Values estimated by a neural network (not simulated directly):

We ran ML-r2SCAN on orthorhombic ZnInBO$_4$ (Cmcm, orthorhombic) and found that its electronic band gap at the r2SCAN level without SOC is 2.2 eV.